Surrogate-model predictions

Rh(111) on B-ended YB2(0001) (aluminium diboride structure)
functional: ML-estimated r2SCAN+rVV10
remark: this method has passed no lab check, and failed one on pairs that react
work of separation: 5.91 J/m^2

Hf$_{5}$Si$_{3}$(10-10)/B$_{6}$As(10-11)
functional: ML-estimated r2SCAN+rVV10
remark: this method failed a lab check: work of separation
work of separation: 4.39 J/m^2

P63/mmc Pt2B(0001) on Pm-3n V3Sb(110)
functional: ML-estimated r2SCAN+rVV10
work of separation: 5.11 J/m^2

Nb$_{3}$Au(100)/MnIr(112)
functional: ML-estimated r2SCAN+rVV10
work of separation: 4.35 J/m^2

CuAl$_{2}$(101)/hexagonal ZnS(10-10) [4H polytype]
functional: ML-estimated r2SCAN+rVV10
remark: this method failed a lab check: work of separation
work of separation: 0.97 J/m^2

Cd(0001) on BiOCl(001) (matlockite structure)
functional: ML-estimated r2SCAN+rVV10
remark: this method failed a lab check: a work of adhesion's change between two substrates
work of separation: 0.36 J/m^2

Cu$_{3}$NbSe$_{4}$(110)/CaTiO$_{3}$(001)
functional: ML-estimated r2SCAN+rVV10
work of separation: 0.84 J/m^2

P6222 NbGe2(10-10) on P63/mmc MoSe2(0001)
functional: ML-estimated r2SCAN+rVV10
remark: this method failed a lab check: work of separation
work of separation: 0.78 J/m^2

TaNi$_{3}$(001)/GaP(110)
functional: ML-estimated r2SCAN+rVV10
remark: this method failed a lab check: work of separation
work of separation: 2.65 J/m^2

IrGe$_{4}$(0001)/SrZn$_{2}$P$_{2}$(0001)
functional: ML-estimated r2SCAN+rVV10
remark: this method failed a lab check: work of separation
work of separation: 1.22 J/m^2

Pnma Ca2Si(100) on Pnma SrCaSn(001)
functional: ML-estimated r2SCAN+rVV10
work of separation: 1.01 J/m^2

Zr(0001) on Nb2C(0001) (anti-CdI2 structure)
functional: ML-estimated r2SCAN+rVV10
remark: this method has passed no lab check, and failed one on pairs that react
work of separation: 4.47 J/m^2

La$_{2}$BiO$_{2}$(103)/Rh(111)
functional: ML-estimated r2SCAN+rVV10
work of separation: 2.25 J/m^2

HfMo$_{2}$(111)/MnPS$_{3}$(001)
functional: ML-estimated r2SCAN+rVV10
remark: this method failed a lab check: work of separation
work of separation: 2.75 J/m^2

R-3m RbLuO2(0001) on Fm-3m RbF(100)
functional: ML-estimated r2SCAN+rVV10
work of separation: 0.17 J/m^2

PaAs(100)/PbZrO$_{3}$(001)
functional: ML-estimated r2SCAN+rVV10
remark: this method failed a lab check: work of separation
work of separation: 1.94 J/m^2